Surrogate-model predictions

4H-SiC, interstitial F next to Se at a site normally held by Si / ML-predicted HSE06 / binding energy (positive if they attract) (Se_Si(+1) + F_i(-1) → Se_Si–F_i(0)) 0.89 eV
zinc-blende GaSb, K interstitial and Mg at a site normally held by Ga on neighbouring sites / surrogate HSE06 / binding energy for Mg_Ga(-1) + K_i(+1) → Mg_Ga–K_i(0) 0.37 eV
bulk 2H-WSe2, substitutional Te on the Se site with substitutional F on the Se site as its nearest neighbour / ML-predicted HSE06 / binding energy with pair and constituents neutral 0.23 eV
β-Ga2O3 (C2/m), P occupying one Ga site directly beside one Cd atom in place of a host Ga atom / ML-HSE06 / complex binding energy for total charge +2 0.51 eV
diamond (C), K_i defect next to H on the C sublattice / surrogate HSE06 / binding energy (positive if they attract) (H_C(-3) + K_i(+1) → H_C–K_i(-2)) 4.54 eV
monoclinic HfO2, Li atom occupying a Hf site next to a Mn atom at an interstitial site / ML-predicted HSE06 / binding energy associated with Li_Hf(-3) + Mn_i(+1) → Li_Hf–Mn_i(-2) 2.03 eV
wurtzite AlN (P63mc), Re on the Al sublattice and Ga substituting for Al side by side / surrogate HSE06 / binding energy of the complex formed via Ga_Al(0) + Re_Al(+3) → Ga_Al–Re_Al(+3) -0.13 eV
α-quartz SiO2 (P3221), Ba atom occupying a Si site next to C on the O site / ML-estimated HSE06 / charge-neutral pair binding energy 5.2 eV
InGaZnO4 (P2/m), Sr-on-In substitution and the O interstitial side by side, an ordered alloy / estimated HSE06 / binding energy with the Fermi level at the conduction band's bottom -0.1 eV
zinc-blende CdTe, first-neighbour pair formed by the Zn_Cd substitutional defect and Br occupying one Te site / ML-HSE06 / reaction energy gain for Br_Te(+1) + Zn_Cd(0) → Br_Te–Zn_Cd(+1) 0.08 eV
bulk 2H-MoS2, Ag on Mo's site next to Cu on Mo's site / surrogate HSE06 / binding energy evaluated at mid-gap 0.68 eV
Hf0.5Zr0.5O2 in hafnia's polar orthorhombic form, with Hf and Zr in alternate (001) planes, La replacing a Zr atom beside an I atom occupying an O site / ML-estimated HSE06 / reaction energy gain for I_O(-1) + La_Zr(-1) → I_O–La_Zr(-2) 0.46 eV
diamond cubic Si, Pt at a site normally held by Si adjacent to Ge occupying one Si site / ML-estimated HSE06 / binding energy of the neutral pair 0.1 eV
wurtzite GaN (P63mc), Te_N substitution paired with a C_i interstitial / surrogate HSE06 / binding energy (positive if they attract) (Te_N(+1) + C_i(0) → Te_N–C_i(+1)) 0.22 eV
zinc-blende AlAs, Be on Al's site next to interstitial Ni / estimated HSE06 / binding energy (positive if they attract) (Be_Al(-1) + Ni_i(+2) → Be_Al–Ni_i(+1)) 1.06 eV
cuprite Cu2O, one Ge atom in place of a host Cu atom next to Al at a site normally held by Cu / ML-HSE06 / E_B (neutral) 0.26 eV
tetragonal SnO, V_Sn-Mn_i complex / ML-estimated HSE06 / binding energy (Fermi level at the valence band's top) 3.25 eV
zinc-blende InP (F-43m), single C atom replacing In and substitutional P on the In site on neighbouring sites / surrogate HSE06 / pair binding energy at total charge +2 0.45 eV
zinc-blende ZnSe (F-43m), complex of one In atom in place of a host Zn atom and Be on the Zn sublattice at nearest-neighbour separation / ML-HSE06 / energy lowering upon pairing, Be_Zn(0) + In_Zn(+1) → Be_Zn–In_Zn(+1) 0.1 eV
A-type La2O3, F at an O site beside C on the O site / ML-estimated HSE06 / fixed-charge binding energy (q = +5) -0.46 eV
baddeleyite (ZrO2), nearest-neighbour configuration of Li at a site normally held by Zr and Sc substituting for Zr / ML-estimated HSE06 / pair binding energy (Li_Zr(-3) + Sc_Zr(-1) → Li_Zr–Sc_Zr(-4)) -0.44 eV
zinc-blende GaAs, La at a Ga site next to a Ga vacancy / surrogate HSE06 / complex binding energy for total charge -2 0.52 eV
corundum (Al2O3), one O atom in an interstitial position adjacent to Fe occupying one Al site / ML-predicted HSE06 / binding energy (positive if they attract) (Fe_Al(-1) + O_i(0) → Fe_Al–O_i(-1)) 0.83 eV
diamond-cubic Ge (Fd-3m), nearest-neighbour pair of interstitial Li and the Li interstitial / surrogate HSE06 / complex binding energy with E_F at mid-gap -0.24 eV